Surrogate-model predictions

According to ML-estimated r2SCAN+rVV10, the orthorhombic P2O5 (100)/SiO2 (100) (I-42d) interface has a W_sep of 1.16 J/m^2.
At the ML-estimated r2SCAN+rVV10 level, the Sc (0001)–CaZrO3 (001) (orthorhombic perovskite type) interface (remark: this method failed a lab check: a work of adhesion's change between two substrates) shows a W_sep of 2.29 J/m^2.
According to ML-estimated r2SCAN+rVV10, P63/mmc Mg(10-11) on Fm-3m Ag(111) has a W_sep of 1.92 J/m^2.
According to ML-estimated r2SCAN+rVV10, the hexagonal YGa2 (11-20)/fcc Rh (111) interface has a W_sep of 3.9 J/m^2.